Machine-learning estimates, not calculations

compound; theory; remark; result
hexagonal lithium peroxide (0001) covered by orthorhombic disilicon dinitride oxide (110); ML-r2SCAN+rVV10; -; work of separation (WoS) 1.81 J m⁻²
Fd-3m Ti2C(111) on P63/mmc NiSb(0001); ML-r2SCAN+rVV10; -; work of separation (WoS) 4.4 J m⁻²
Pm-3m LaMg(100) on Cmcm YGe(001); ML-r2SCAN+rVV10; -; work of separation (WoS) 1.77 J m⁻²
K(110) on HfGeO4(112) (scheelite structure); ML-r2SCAN+rVV10; this method failed a lab check: a work of adhesion's change between two substrates; interfacial cleavage energy 1.37 J m⁻²
silicon carbide (111)A [F-43m] covered by rhombohedral Pt2Te3(0001); ML-r2SCAN+rVV10; this method failed a lab check: work of separation; work of separation (WoS) 0.86 J m⁻²
orthorhombic barium titanate (010) covered by orthorhombic scandium monogermanide (010); ML-r2SCAN+rVV10; this method failed a lab check: work of separation; work of separation (WoS) 1.43 J m⁻²
orthorhombic platinum silicide (011) covered by monoclinic niobium diantimonide (20-1); ML-r2SCAN+rVV10; -; work of separation (WoS) 1.65 J m⁻²
orthorhombic Sr2PdO3(101) covered by tetragonal niobium arsenide (103); ML-r2SCAN+rVV10; this method failed a lab check: work of separation; work of separation (WoS) 0.8 J m⁻²
cubic zinc rhodium oxide (100) covered by hexagonal LaZn5(10-10); ML-r2SCAN+rVV10; this method failed a lab check: work of separation; work of separation (WoS) 4.04 J m⁻²
cubic tin telluride (111) covered by hexagonal yttrium disilicide (11-20); ML-r2SCAN+rVV10; this method failed a lab check: work of separation; work of separation (WoS) 0.6 J m⁻²
rhombohedral Ge4As2Te7(0001) covered by cubic V3Sn(100); ML-r2SCAN+rVV10; this method failed a lab check: work of separation; work of separation (WoS) 2.21 J m⁻²
cubic lead titanate (100) covered by cubic SrN2O6(100); ML-r2SCAN+rVV10; -; work of separation (WoS) 0.59 J m⁻²